Values estimated by a neural network for real and hypothetical materials.

Task: estimate the ML-r²SCAN+rVV10 and r²SCAN result for MgInGaSe4 (space group P-4m2).
Answer: largest clamped film e31f 0.226 C/m²

Q: What does ML-r2SCAN meta-GGA give for orthorhombic RbNb₃O₆(TiO₃)₂ (space group Pbcm)?
A: The distance to the next valence band is 0.000 eV.